Surrogate-model predictions

* orthorhombic Pd3Te2(010) on L12 CuAu3(100): surrogate r2SCAN+rVV10 ideal work of separation (W_sep) 2.43 J/m2
* P42/mnm RuO2(110) on P6/mmm AlB2(10-12): surrogate r2SCAN+rVV10 ideal work of separation (W_sep) 4.22 J/m2
* Au(111) on VSi2(11−21) (C40 structure): surrogate r2SCAN+rVV10 (remark: this method has passed no lab check, and failed one on pairs that react) separation work 2.61 J/m2
* Im-3m Ta(110) on R-3m Bi2Te2Se(0001): surrogate r2SCAN+rVV10 (remark: this method failed a lab check: work of separation) ideal work of separation (W_sep) 2.4 J/m2
* orthorhombic Y3Ge4(001) on rhombohedral RbSmS2(0001): surrogate r2SCAN+rVV10 (remark: this method failed a lab check: work of separation) ideal work of separation (W_sep) 0.3 J/m2
* rock-salt HoAs(100) on cubic SrTiO3(110): surrogate r2SCAN+rVV10 (remark: this method failed a lab check: work of separation) ideal work of separation (W_sep) 1.01 J/m2
* cubic YH2(110) on orthorhombic Sr2Ge(100): surrogate r2SCAN+rVV10 (remark: this method failed a lab check: work of separation) ideal work of separation (W_sep) 1.27 J/m2
* orthorhombic BiTi8O7(010) on orthorhombic antiperovskite Ba3GeO(010): surrogate r2SCAN+rVV10 (remark: this method failed a lab check: work of separation) ideal work of separation (W_sep) 1.13 J/m2